Estimates, from a fitted model

Lab notebook, p. 12: RhHO2, ML-estimated transverse sound velocity = 3.4 km s⁻¹